These calculated values have been blurred a little, so none is exact.

According to approximate DFT-r2SCAN, the ΔE_seg (GaN bulk → interface) for zinc sitting on gallium or indium sites where the In₀.₂₅Ga₀.₇₅N layer meets the underlying GaN(0001) (2.85 x 10^14 cm^-2) equals -0.14 eV.
The predicted ΔE_seg (Si₀.₅Ge₀.₅ bulk → interface) for a substitutional Te impurity (Ge or Si site) at the Si₀.₅Ge₀.₅-on-Si(111) interface (1.95 x 10^14 cm^-2) (remark: the alloy is an ordered stand-in), using approximate DFT-HSE06, is about -0.11 eV.
Approximate DFT-r2SCAN puts the segregation energy from bulk Si for nitrogen substituted for germanium or silicon at the interface of Ge grown on Si(001) (1.69 x 10^14 cm^-2) (remark: another sort of site lies lower) at about 0.0 eV.
Turning to silicon sitting on aluminum or gallium sites where the Al₀.₂₅Ga₀.₇₅N layer meets the underlying GaN(0001) (2.85 x 10^14 cm^-2), the approximate DFT-r2SCAN ΔE_seg (GaN bulk → interface) amounts to about 0.00 eV.
The table lists the approximate DFT-r2SCAN ΔE_seg (AlN bulk → interface) for interfacial N-site P in the AlN/GaN(0001) heterostructure (2.85 x 10^14 cm^-2) as about -1.4 eV.
The predicted segregation energy from bulk Si for Tl in place of Ge or Si at the interface of Si on Si0.75Ge0.25(001) (0.83×10¹⁴ per cm²) (remark: the alloy is an ordered stand-in), using approximate DFT-r2SCAN, is -0.1 eV.
Applied to a substitutional C impurity (Ge or Si site) at the Si₀.₇₅Ge₀.₂₅-on-Si(110) interface (0.6 x 10^14 cm^-2) (remark: the alloy is an ordered stand-in), approximate DFT-r2SCAN gives the ΔE_seg (Si₀.₇₅Ge₀.₂₅ bulk → interface) as -0.1 eV.
Property: ΔE_seg (Si₀.₇₅Ge₀.₂₅ bulk → interface); system: a substitutional Pb impurity (Ge or Si site) at the Si₀.₇₅Ge₀.₂₅-on-Si(001) interface (1.69 x 10^14 cm^-2) (remark: the alloy is an ordered stand-in); approximate DFT-r2SCAN value: about 0.00 eV.
The predicted ΔE_seg (In₀.₅Ga₀.₅As bulk → interface) for tin sitting on gallium or indium sites where the In₀.₅Ga₀.₅As layer meets the underlying InP(001) (0.72 x 10^14 cm^-2), using approximate DFT-r2SCAN, is 0.1 eV.
The approximate DFT-r2SCAN number for the segregation energy from bulk Ge of interstitial chlorine at the interface of germanium grown on (111)-oriented silicon (1.95 x 10^14 cm^-2) (remark: another sort of site lies lower) is about 0.06 eV.
As for gallium substituted for germanium or silicon at the interface of Ge grown on Si(001) (1.69 x 10^14 cm^-2), the segregation energy from bulk Ge with approximate DFT-HSE06 comes out at about 0.08 eV.
At the approximate DFT-HSE06 level, the segregation energy from bulk Si for interstitial Cl at the Si₀.₅Ge₀.₅/Si(111) interface (1.95 x 10^14 cm^-2) (remark: the alloy is an ordered stand-in) is -0.3 eV.
In this work, the segregation energy from bulk Ge for B in place of Ge or Si at the interface of Si0.5Ge0.5 on Ge(001) (1.55×10¹⁴ per cm²) (remark: the alloy is an ordered stand-in) at the approximate DFT-r2SCAN level is 0.0 eV.
The approximate DFT-r2SCAN value of the ΔE_seg (GaN bulk → interface) for an interstitial copper atom at the interface of In₀.₂₅Ga₀.₇₅N grown on (0001)-oriented GaN (2.85 x 10^14 cm^-2) is about -0.45 eV.
Evaluating the ΔE_seg (Si₀.₅Ge₀.₅ bulk → interface) for N in place of Ge or Si at the interface of Si0.5Ge0.5 on Si(110) (1.19×10¹⁴ per cm²) (remark: another sort of site lies lower; the alloy is an ordered stand-in) with approximate DFT-HSE06 gives 0.01 eV.
